Compound	Symmetry	Method	Strongest infrared line [cm-1]
SrZrV2O8	No. 119	ML-r2SCAN	739
CuCd2AlSe4	No. 82	ML-r2SCAN+rVV10 and r2SCAN	342
Zn2Ge2AsPN2	No. 5	ML-r2SCAN	559
K12Ti12PoS29	No. 1	ML-r2SCAN	281
SrYAsS	P2/c	ML-r2SCAN+rVV10 and r2SCAN	187
AgAlHfS4	No. 74	ML-r2SCAN	218
Pb3UO6	No. 15	ML-r2SCAN	479
Bi2Pb3O9	No. 176	ML-r2SCAN	376
Al2CdAg4Sn2S9	Pc	ML-r2SCAN	411
BaAgN	No. 194	ML-r2SCAN+rVV10 and r2SCAN	281
SrFe2(N2O7)2	No. 2	ML-r2SCAN+U and HSE06	1347
MgBe4O5	No. 160	ML-r2SCAN	642